Estimates, from a fitted model

# ML-estimated Young's modulus [GPa]; ML-estimated Debye θ [kelvin]
LaGe8Cr4 [I4/mmm, tetragonal] | 162 360
MgNi3Br [Pm-3m] | 94 290
Ni0.3Au0.7 | 116 210
LiBiMo2O8 | 81 310
Ti0.4Nb0.6C | 510 830
CuHgGaSe3 | 62 200
Ti0.65Ta0.11V0.24C0.6N0.4 | 464 800
TiVMo | 152 380
CoB10Ir2 | 384 630
Ni4Sb2.76Sn9.24 | 104 240
KLiTbNbS5 | 50 260
HoIr3 | 179 200
Ag2S0.93Se0.07 | 27.3 150
NbCr2Se8I [P42/mnm, tetragonal] | 45.3 200
Tb2HfCu3Ni10 | 187 350
FeNiW | 303 410
Cr2As2O7 | 129 460
Ti2N2O | 241 630
ZrPt2 | 177 250
Sc0.59Yb1.41Ge2O7 | 173 460
As0.92Sb0.08Co1.01O0.015 | 199 400
Ho3VO7 | 181 420
MnTi21Ir25 | 262 330
La0.05Pr1.95C2O7 | 103 410
Al0.768Sn0.032Co6.32W0.88 | 263 450
Ti0.15C0.85N | 55 410
ZrH4C4N | 41.0 360
Zr1.94Ta0.06SnC | 198 400
Ga6PbO10 | 141 420
HoAl3C3 | 296 670
CdInCuO3 | 96 310
Hf0.29Ti0.71 | 118 300